Ga₃FeF₁₂ (P1̄) was studied in ML-r2SCAN, where its energy span of the magnon dispersion equals 2.10 meV.